Li2HgS2 (P-4c2) by ML-r²SCAN → bulk modulus 43.6 GPa
tetragonal B2TeS2 (I41md, tetragonal), neutral point defect V(S), S-rich conditions by ML-r²SCAN → defect formation energy 3.38 eV
tetragonal Ce2TbZnAs2O2 (P-4m2, tetragonal) by ML-r²SCAN → plasma frequency 1.21 eV
orthorhombic ordered LaAs0.25P0.75 (Cmmm, orthorhombic), (131) surface plane by ML-r²SCAN+rVV10 → surface energy 0.84 J/m²
Sc2MoO6 (C2/c), Fe on Sc's site by ML-r²SCAN with HSE06 band edges (remark: further charges may be stable) → transition level above valence band (+1/0) 1.14 eV
trigonal InMoO4 (P-3m1, trigonal) by ML-HSE → predicted band gap 4.29 eV
ZnS/ZnMgS (Zn fraction 0.5625) heterojunction, coherently strained to (001)-oriented Zn0.3125Mg0.6875S by ML-HSE06 with spin–orbit coupling (remark: this method failed a lab check) → electron barrier from the first layer into the second 0.13 eV
monoclinic calcium gallate, point defect Si(Ga) by ML-DD-RSH-CAM (remark: further charges may be stable) → transition level above valence band (+1/0) 6.73 eV
ZnSe/ZnSe0.875Te0.125 on Ge(110) by ML-HSE06 with spin–orbit coupling (remark: this method failed a lab check) → hole barrier from the first layer into the second -0.28 eV
trigonal Nd2S2Se (P-3m1, trigonal), S–Se antisite pair, charge: 0 by ML-r²SCAN → energy to exchange two nearby atoms 0.10 eV
cubic RbNbN2 (Fd-3m, cubic) by ML-r²SCAN → mean electron mass 0.44 electron masses
cubic Zr3VC4 (Pm-3m, cubic), (100) surface plane by ML-r²SCAN → adsorption energy of N by r2SCAN -0.61 eV
Sc on β-Ga2O3(100) by ML-r²SCAN → interface energy -6.83 J/m²
Sc3VN4 (Pm-3m), N migration by the vacancy mechanism, path: the easiest by ML-r²SCAN on a learned potential's paths → migration barrier 3.19 eV
monoclinic Ba2SnTe3 (C2/c, monoclinic), neutral point defect V(Te), Te-rich conditions by ML-r²SCAN → defect formation energy 2.94 eV
PtP2(100) (Pa-3)/PbZrO3(001) (Pbam) by ML-r²SCAN+rVV10 with HSE06 band edges → valence offset (film less substrate) 2.01 eV